Surrogate-model predictions

ML-predicted r2SCAN+rVV10 run on erbium(0001)/rubidium oxide (100) (remark: this method failed a lab check: work of separation) finished: work of separation = 0.31 J/m²
ML-predicted r2SCAN+rVV10 run on SrMg₂N₂(101̄1)/praseodymium nitride (100) finished: work of separation = 1.33 J/m²
ML-predicted r2SCAN+rVV10 run on TiAlN₂(110) [rock salt (100)]/silver copper sulfide (010) (remark: this method failed a lab check: work of separation) finished: work of separation = 0.98 J/m²
ML-predicted r2SCAN+rVV10 run on aluminum diboride (0001)/magnesium silicon arsenide (100) (remark: this method failed a lab check: work of separation) finished: work of separation = 1.38 J/m²
ML-predicted r2SCAN+rVV10 run on Sr₃SnO(110)/sodium tetrafluoroaluminate (010) (remark: this method failed a lab check: work of separation) finished: work of separation = 0.58 J/m²
ML-predicted r2SCAN+rVV10 run on Bi₂TeO₆(110)/LaAsTe(100) finished: work of separation = 1.81 J/m²
ML-predicted r2SCAN+rVV10 run on silver(111)/SrAu₂O₄(110) (remark: this method failed a lab check: work of separation) finished: work of separation = 1.64 J/m²
ML-predicted r2SCAN+rVV10 run on Fm-3m LaSe(100) on Pm-3m LaB6(111) finished: work of separation = 1.16 J/m²
ML-predicted r2SCAN+rVV10 run on molybdenum disilicide (001)/RuGe(100) (remark: this method failed a lab check: work of separation) finished: work of separation = 3.73 J/m²
ML-predicted r2SCAN+rVV10 run on P63/m Nb3Se4(10-10) on Fd-3m C(110) (remark: this method failed a lab check: work of separation) finished: work of separation = 2.12 J/m²
ML-predicted r2SCAN+rVV10 run on cobalt monoboride (210)/magnesium selenide (100) (remark: this method failed a lab check: work of separation) finished: work of separation = 1.21 J/m²
ML-predicted r2SCAN+rVV10 run on iron platinum (100)/tin niobate (100) (remark: this method failed a lab check: work of separation) finished: work of separation = 1.3 J/m²
ML-predicted r2SCAN+rVV10 run on NdCd(100)/dinickel silicide (001) finished: work of separation = 3.64 J/m²
ML-predicted r2SCAN+rVV10 run on copper dialuminide (110)/scandium monosilicide (010) finished: work of separation = 2.54 J/m²
ML-predicted r2SCAN+rVV10 run on Fd-3m HfW2(111) on P21/m HfSe3(001) (remark: this method failed a lab check: work of separation) finished: work of separation = 3.34 J/m²
ML-predicted r2SCAN+rVV10 run on ZrPtGe(001)/RbHoO₂(101̄1) (remark: this method failed a lab check: work of separation) finished: work of separation = 1.04 J/m²
ML-predicted r2SCAN+rVV10 run on yttrium(0001)–yttrium fluoride (001) (β-YF3 type) interface (remark: this method failed a lab check: a work of adhesion's change between two substrates) finished: work of separation = 1.27 J/m²
ML-predicted r2SCAN+rVV10 run on Fe₃Al₂Si₄(010)/molybdenum trioxide (100) (remark: this method failed a lab check: work of separation) finished: work of separation = 2.03 J/m²
ML-predicted r2SCAN+rVV10 run on nickel(111)/SrMg₂N₂(0001) (remark: this method failed a lab check: work of separation) finished: work of separation = 1.61 J/m²
ML-predicted r2SCAN+rVV10 run on copper(100)/PrPt₂(111) finished: work of separation = 2.87 J/m²
ML-predicted r2SCAN+rVV10 run on P6/mmm AlB2(10-12) on P63/mmc AgAlO2(10-10) (remark: this method failed a lab check: work of separation) finished: work of separation = 1.97 J/m²
ML-predicted r2SCAN+rVV10 run on indium nitride (101̄0)/CaGeN₂(110) finished: work of separation = 1.25 J/m²
ML-predicted r2SCAN+rVV10 run on nickel disilicide (111)/arsenic trisulfide (010) (remark: this method failed a lab check: work of separation) finished: work of separation = 0.53 J/m²
ML-predicted r2SCAN+rVV10 run on dimolybdenum nitride (001)/CdZnTe₂(112) [zincblende (110)] (remark: this method failed a lab check: work of separation) finished: work of separation = 1.48 J/m²